{"formula": "(114) tetragonal Li3Ga9As4P2Se6 surface", "sg": "P-4m2, No. 115", "xc": "ML-r2SCAN+rVV10", "surface energy [J/m^2]": 0.75}
{"formula": "(110) orthorhombic Sr5GeP2 surface", "sg": "Pna21, No. 33", "case": "from the bulk band edges", "xc": "ML-HSE06 hybrid DFT", "valence band maximum below the vacuum level [eV]": 2.56}
{"formula": "In0.1875Al0.125Ga0.6875As/GaAs0.9375Sb0.0625 on a (110) Ge substrate", "xc": "ML-HSE06+SOC", "remark": "this method failed a lab check", "ΔE_v (In0.1875Al0.125Ga0.6875As relative to GaAs0.9375Sb0.0625) [eV]": -0.09}
{"formula": "amorphous Si81Ti19 oxide", "xc": "ML-r2SCAN meta-GGA", "remark": "a learned potential made the glass", "ΔE_form [eV atom⁻¹]": -2.94}
{"formula": "Cu3Au (111)/single-layer WSi2N4 contact", "xc": "ML-r2SCAN+rVV10 with HSE06 band edges", "remark": "this method failed a lab check", "φ_Bn [eV]": 1.38}
{"formula": "rhombohedral PtAg2Sn3", "sg": "R-3c, No. 167", "xc": "ML-r2SCAN meta-GGA", "estimated E_gap [eV]": 0.00}
{"formula": "cubic BeS (100) with a cubic ScPd3 (110) overlayer", "xc": "ML-r2SCAN+rVV10", "remark": "this method failed a lab check", "ideal work of separation (W_sep) [J/m^2]": 1.94}
{"formula": "tetragonal SrCa16Ag", "sg": "I4/mmm, No. 139", "xc": "ML-r2SCAN meta-GGA", "G-modulus [GPa]": 8.6}